Estimates from a network trained on simulations for materials that may not exist:

[an ML model of a dielectric-dependent hybrid with spin–orbit coupling] β-Lu2O3/β-Ga1.5Al0.5O3 interface on a (001) β-AlGaO3 substrate (remark: this method failed a lab check): valence band lineup (β-Lu2O3 measured from β-Al0.5Ga1.5O3) = 0.72 eV
[an ML model of a dielectric-dependent hybrid with spin–orbit coupling] AgNb0.25Ta0.75O3/PbTi0.5Hf0.5O3 interface on a (001) SrTiO3 substrate (remark: this method failed a lab check): valence band lineup (AgTa0.75Nb0.25O3 measured from PbHf0.5Ti0.5O3) = -0.27 eV